Ta4Nb3Mo4 (C2/m)
functional: ML-r²SCAN
estimated band gap: 0.00 eV

LaMnO3 (Pnma), La migration by the vacancy mechanism, charge: 3, path: the easiest
functional: ML-r2SCAN+U on a learned potential's paths
migration barrier: 3.06 eV

Sr6K2Si4O15 (P2/c), Co atom occupying an O lattice site
functional: ML-DD-RSH-CAM
remark: further charges may be stable
transition level above valence band (0/-1): 5.76 eV

1L-ZrSe2/TaN(100) interface
functional: ML-r2SCAN+rVV10
unrelaxed work of separation: 1.69 J/m²

Pd2Si/ZnS(110) Schottky contact
functional: ML-r²SCAN
interface energy: 1.35 J/m²

SnGeWF10 (P212121)
functional: ML-r2SCAN+rVV10
estimated band gap: 1.83 eV

HfO2/crystalline Ti3ZrN4 interface, with 4.5 interfacial O atoms per nm²
functional: ML-r²SCAN
remark: a learned potential made the glass; this method failed a lab check
effective work function: 4.66 eV

YScO3/BiScO3 (substrate: PrScO3(001))
functional: an ML model of a dielectric-dependent hybrid + SOC
remark: this method failed a lab check
electron barrier from the first layer into the second: -2.11 eV

amorphous Ga0.18Sb0.24Te0.46Se0.12
functional: ML-r2SCAN+D3
remark: a learned potential made the glass
formation energy: -0.17 eV/atom

Be4MgCeBa3LiAs7 (Pm)
functional: ML-r²SCAN
energy of formation: -0.97 eV per atom

In2Y5Si (Pbam), (001) surface
functional: ML-RPBE
adsorption energy of H by RPBE: -0.88 eV

LaCdInS4 (Imma), In and La on each other's sites, charge: 0
functional: ML-r²SCAN
energy to exchange two nearby atoms: -0.15 eV

SiO2(101) [I-42d]/HfGeO4(110) [I41/amd] heterostructure
functional: ML-r2SCAN+rVV10 with HSE06 band edges
valence offset (film less substrate): -0.11 eV

BGaAl34N36 (P3m1)
functional: ML-HSE
estimated band gap: 5.46 eV

palladium containing dissolved osmium at 550 kelvin
functional: ML-r²SCAN
free energy of segregation to grain boundaries: -0.19 eV

Ga6Pt4Ag (P-6m2)
functional: ML-r²SCAN
bulk modulus: 147 GPa

Cu4OF6 (P63mc)
functional: ML-r2SCAN+U+rVV10
estimated band gap: 2.10 eV

NdTeO3Br (P4/nmm)
functional: ML-HSE06+D3
remark: 4f levels left out
estimated band gap: 1.96 eV

InCuSr2O4 (P21/c)
functional: ML-r²SCAN
remark: without LO-TO splitting
top optical phonon: 665 cm⁻¹

niobium oxynitride (P21/c), O diffusion via vacancies, ion charge: -2, path: the easiest
functional: ML-r2SCAN on a learned potential's paths
migration barrier: 1.09 eV

BaSi2O5 (Pnma), P on O's site, in the growth that favours it most
functional: ML-r2SCAN with HSE06 band edges
remark: further charges may be stable
formation energy with Fermi level in mid gap: 2.98 eV

BaFeO3 (P21/c), Fe vacancy
functional: ML-r2SCAN with HSE06 band edges
remark: further charges may be stable
transition level above valence band (+1/0): 1.08 eV

monolayer WS2 on Ni(100)
functional: ML-r2SCAN+rVV10 with HSE06 band edges
remark: this method failed a lab check
electron barrier: 0.86 eV

Er0.5Mg0.5O0.91N0.23/4H-SiC
functional: ML-r2SCAN with hybrid band edges
remark: a learned potential made the glass; this method failed a lab check; 4f levels left out
electron barrier: -0.31 eV

Ni5Nb2Te6 (P-1)
functional: ML-r2SCAN+rVV10
bulk modulus: 49.1 GPa

AlFe3Sb2Ru6 (Pm-3)
functional: ML-r²SCAN
plasma frequency: 3.13 eV

Mo4In2Ti3Mg3 (P-62m)
functional: ML-r²SCAN
plasma frequency: 2.58 eV

P-4m2 Ga2AsP(001) [zincblende (100)] on P3221 SiO2(10-10)
functional: ML-r2SCAN+rVV10 with HSE06 band edges
valence offset (film less substrate): 3.50 eV

Rh3La2Sb2 (I213), (110) surface
functional: ML-r²SCAN
work function: 3.42 eV

amorphous Sn0.81Zn0.19Ox
functional: ML-r2SCAN+rVV10
remark: a learned potential made the glass
density: 6.46 g/cm³

Os4Ta5Ca (C2/m), (101) surface
functional: ML-r²SCAN
surface energy: 2.24 J/m²

MgZrO3 (Pnma)
functional: ML-r²SCAN
electronic permittivity by r2SCAN: 4.25